Estimates, from a fitted model

For each compound: ML-estimated volume per atom [Å^3]; ML-estimated Debye temperature [K]; ML-estimated thermal conductivity [W/(m K)]; ML-estimated linear thermal expansion coefficient [10⁻⁶ K⁻¹]; ML-estimated volume modulus [GPa]
Er3Zn2Sb3O14 (R-3m, #166) | 11.97 451 2.3 9 171
Ir2K | 19.06 205 16 13 128
CsSb2F12 | 16.59 180 1.5 29 12.7
Sn3AgLa5 (P63/mcm, #193) | 31.1 179 1.1 13 51
AlH7SCl4O2 | 15.67 226 1.1 30 10.8
Zr4Cr4Si7 | 14.84 537 6.5 10 154
LaNd2P3 | 25.7 320 2.2 10 85
AlSc6Te4 | 23.7 277 1.5 15 66